We used a machine-learned model to estimate what the named method would give for every value below; these are not calculations or measurements. Some random noise has been added.

For a layer of Mo(110) on a substrate of tetragonal zirconia-type HfO2(001) with H at 11.0 atoms per nm² sandwiched between them (remark: this method failed a lab check: a work of adhesion's change between two substrates), we find the surrogate r2SCAN+rVV10 work of separation (relaxed, with the impurity staying on whichever surface gives the lower energy) to be about 1.0 J m⁻².
As for P$_{\mathrm{In}}$-H$_{\mathrm{As}}$ in CuAu-type In$_{0.5}$Ga$_{0.5}$As (an ordered alloy), the binding energy (positive if they attract) (between neutral defects) with surrogate HSE06 comes out at 1.5 eV.
Result for Ni on Ce's site next to interstitial Mo in ceria (CeO2) (Fm-3m), surrogate HSE06 level, E_b for neutral defects (energy released on pairing): 3.2 eV.
If you need the binding energy of the complex (neutral defects, energy released on pairing) for interstitial Hf next to interstitial Ti in diamond cubic Si (Fd-3m), surrogate HSE06 gives 1.5 eV.
Applied to S occupying one Si site at the interface of NbPt2 (relaxed from COD 1523673) on Si(111) (remark: an idealized interface), surrogate r2SCAN gives the segregation energy (negative when the best interface site is more stable than a site inside the semiconductor) as about -2.0 eV.
Within surrogate r2SCAN, the interface segregation energy for one N atom in an interstitial position at the interface that Ge(110) forms with W2B (remark: an idealized interface) comes to -2.1 eV.
The table lists the surrogate HSE06 binding energy (separated minus paired, all defects neutral) for a single Na atom replacing Mo adjacent to a single As atom replacing Mo in MoSe2 monolayer as 1.3 eV.
The segregation energy (energy change on moving the dopant from inside the semiconductor to its most stable interface site) that surrogate r2SCAN assigns to an interface between NbGe2 and SiGe(110) containing interstitial Ta (remark: an idealized interface) is -2.56 eV.
This section concerns a vacancy left by a missing S atom and Se on the S sublattice in adjacent positions in the WS2 monolayer lattice, whose defect binding energy (pair and separate parts all uncharged, positive means bound) in surrogate HSE06 is about 0.73 eV.
Applied to an interface between ZrSi (FeB type) and Si(110) containing an interstitial Al atom (remark: an idealized interface), surrogate r2SCAN gives the segregation energy (energy change on moving the dopant from inside the semiconductor to its most stable interface site) as -1.6 eV.
With exchange and correlation described by surrogate HSE06, the binding energy Eb (neutral pair from neutral constituents, > 0 is attractive) for the Te-Mn pair (Te(Si)–Mnᵢ) in Si-I is 0.8 eV.
The surrogate HSE06 result for the trap binding energy (last interstitial only, all species neutral, positive if trapped) of the vanadium interstitial held at a vacancy whose nearest neighbours include two P in diamond cubic Si (Fd-3m) is 2.9 eV.
With exchange and correlation described by surrogate r2SCAN, the relaxed work of separation (cost per unit area of detaching the film, with the impurity on the more favourable face) for MgWO4(-111) covered first with 12.0 atoms/nm² of F and then with Re(0001) (remark: not checked against measurements) is 0.2 J m⁻².
The value we adopt for the surrogate HSE06 binding energy E_b (neutral pair from neutral constituents, positive means attraction) of B on Si's site next to N on Ge's site in zinc-blende SiGe (F-43m, an ordered alloy) is about 1.1 eV.
In surrogate r2SCAN+rVV10, the relaxed adhesion energy (work per area to split the interface, minimized over which surface keeps the impurity) associated with Pt(111) on β-gallia-type Ga2O3(100) with Mn at a coverage of 0.19 ML between them (remark: this method failed a lab check: a work of adhesion's change between two substrates) is 1.2 J m⁻².
